Predictions of a model fitted to DFT for known or invented materials (not calculations).

We ran ML-DFT-r2SCAN on a-SiO2/(Ga,Cs)O_x/a-HfO2 (Ga:Cs = 75:25 in the interlayer) (remark: a learned potential made the glass; this method failed a lab check; the HfO2 is largely crystalline) and found that its V_t shift is -0.537 V.
When Ba3Zn6Si4TeO20 (C2/m) is calculated with ML-DFT-r2SCAN (remark: without LO-TO splitting), the highest-frequency Γ mode without LO–TO splitting is 1038 cm⁻¹.
We ran ML-DFT-r2SCAN on melt-quenched amorphous 78SiO2–22Al2O3 (mol%) (remark: a learned potential made the glass) and found that its estimated bandgap with tail states is 4.73 eV.
When MgMn2NiAs2 (P-4m2) is calculated with ML-r²SCAN+rVV10, the formation energy from the elements is -0.48 eV per atom.
We ran ML-DFT-r2SCAN on La2NiMo (Amm2) and found that its compression modulus is 54 GPa.
We ran ML-r²SCAN+rVV10 on Si7H7N3O2S (P-1) and found that its m_h is 3.06 m_e.
When Ca2BaSe3 (Immm) is calculated with ML-r²SCAN+rVV10, the m_h is 0.75 m_e.
When the (114) surface of BaHoAgSe3 (Cmcm) is calculated with ML-r²SCAN+rVV10, the surface energy γ is 0.69 J/m^2.